Calculated results with some random noise added

The N_O-V_O complex in rhombohedral LaAlO3 [R-3c] was studied in approximate HSE06, where its association energy for N_O(0) + v_O(+2) → N_O–v_O(+2) equals 0.45 eV.

Within approximate HSE06, N occupying one O site directly beside a single Zn vacancy in crystalline InGaZnO4, with Ga and Zn ordered in rows (remark: N_O–v_Zn can rearrange into a lower defect) is found to have a Fermi-level-dependent binding energy at the conduction band's bottom of -0.76 eV.

A C atom occupying an O site paired with a Sn_Si substitution in α-quartz SiO2 was studied in approximate HSE06, where its binding energy of the neutral pair equals 0.87 eV.

La in place of one Hf atom next to substitutional Sr on the Hf sublattice in polar orthorhombic HfO2 was studied in approximate HSE06 (remark: the host may rearrange around La_Hf–Sr_Hf(0)), where its charge-neutral pair binding energy equals 0.4 eV.

Within approximate HSE06, silicon substituting for arsenic next to a hydrogen atom at an interstitial site in zinc-blende BAs is found to have a fixed-charge binding energy (q = 0) of 1.72 eV.

Within approximate HSE06, the Ca-on-Al substitution directly beside the Y-on-Al substitution in wurtzite AlN is found to have a binding energy associated with Ca_Al(0) + Y_Al(0) → Ca_Al–Y_Al(0) of 0.2 eV.

F on O's site next to Sc on Ti's site in tetragonal SrTiO3 was studied in approximate HSE06 (remark: sensitive to the host's soft mode; the perfect host can distort, which the reference lacks), where its charge-neutral pair binding energy equals 2.93 eV.

Within approximate HSE06, substitutional Ga on the Si site immediately neighbouring the H interstitial in zinc-blende SiGe (an ordered alloy) is found to have a E_B (neutral) of 2.04 eV.

Within approximate HSE06, Al on Zn's site next to interstitial H in zinc-blende ZnS is found to have a binding energy in the neutral charge state of 3.29 eV.

Within approximate HSE06, the In_Ge-In_Ge pair in germanium is found to have a stabilization energy of the pair in In_Ge(-1) + In_Ge(-1) + 2 h⁺ → In_Ge–In_Ge(0) of 0.25 eV.

Within approximate HSE06, a complex of C replacing an O atom and substitutional Ca on the Ga sublattice in β-Ga2O3 [C2/m] (remark: the host may rearrange around C_O–Ca_Ga(+1); the host may rearrange around C_O(+2)) is found to have a defect-pair binding energy for C_O(+2) + Ca_Ga(-1) → C_O–Ca_Ga(+1) of 1.4 eV.

A single Ga vacancy in the first coordination shell of a single S atom replacing P in zinc-blende GaP was studied in approximate HSE06 (remark: v_Ga can rearrange into a lower defect), where its fixed-charge binding energy for S_P(+1) + v_Ga(-3) → S_P–v_Ga(-2) equals 1.7 eV.

A complex of the O_i defect and Ge at a site normally held by Zr at nearest-neighbour separation in monoclinic ZrO2 [P21/c] was studied in approximate HSE06, where its pair binding energy at total charge 0 equals 0.19 eV.

Interstitial H next to interstitial H in β-Si3N4 was studied in approximate HSE06, where its defect-pair binding energy for H_i(+1) + H_i(+1) → H_i–H_i(+2) equals -1.26 eV.

Within approximate HSE06, F at an O site paired with a missing Y atom in bixbyite Y2O3 is found to have a binding energy evaluated at the conduction band's bottom of 0.4 eV.

The nearest-neighbour configuration of a vacancy on the Ga sublattice and S on the As sublattice in zinc-blende GaAs [F-43m] was studied in approximate HSE06 (remark: v_Ga can rearrange into a lower defect), where its fixed-charge binding energy (q = 0) equals 0.91 eV.

Within approximate HSE06, substitutional N on the O site in the first coordination shell of Y substituting for Sn in α-SnO [P4/nmm] (remark: N_O–Y_Sn(0) has rearranged away from the named sites) is found to have a binding energy (positive if they attract) (N_O(-1) + Y_Sn(+1) → N_O–Y_Sn(0)) of 0.05 eV.

Within approximate HSE06, B on the N sublattice as a nearest neighbour of one H atom in an interstitial position in h-BN [P63/mmc] is found to have a charge-conserving binding energy for B_N(0) + H_i(-1) → B_N–H_i(-1) of 2.59 eV.

Within approximate HSE06, a nearest-neighbor pair of interstitial hydrogen and a Sc_Mg substitution in rock-salt MgO is found to have a binding energy for all-neutral constituents of 3.6 eV.

The Ge_Si-Li_i complex in silicon was studied in approximate HSE06, where its binding energy (positive if they attract) (Ge_Si(0) + Li_i(+1) → Ge_Si–Li_i(+1)) equals 0.02 eV.

The 1NN complex of a single H interstitial with one H atom in an interstitial position in α-quartz GeO2 [P3121] was studied in approximate HSE06, where its binding energy for all-neutral constituents equals 2.81 eV.

Within approximate HSE06, Si on Ga's site next to Te on As's site in CuAu-I ordered InGaAs2 [P-4m2] (an ordered alloy) is found to have a charge-neutral pair binding energy of -0.34 eV.

The F_i defect adjacent to the Ge_Ga substitutional defect in wurtzite GaN was studied in approximate HSE06 (remark: F_i can rearrange into a lower defect), where its complex binding energy, Ge_Ga(+1) + F_i(+1) → Ge_Ga–F_i(+2) equals -0.9 eV.

Within approximate HSE06, substitutional B on the Si site immediately neighbouring the Si vacancy in 4H-SiC [P63mc] (remark: B_Si–v_Si(0) can rearrange into a lower defect; B_Si–v_Si can rearrange into a lower defect; v_Si can rearrange into a lower defect) is found to have a binding energy, neutral complex from neutral partners of 1.22 eV.